Calculated results with some random noise added

crystal & system & theory & transition level above valence band (+3/+1) [eV] \\
\hline
m-HfO2 & C on the O sublattice next to Zr occupying one Hf site & approximate HSE06 & 3.04 \\